Surrogate-model predictions

## 3C-SiC (F$\bar{4}$3m), carbon-vacancy-assisted migration of carbon-site hafnium, q=0
ML-r²SCAN results
migration barrier: 5.39 eV

## polar orthorhombic HfO$_2$ (Pca2$_1$), tin–aluminum complex (SnHf–AlHf)
estimated HSE06 results
remark: shallow levels aren't counted
ε(+2/+1) − E$_v$: 0.38 eV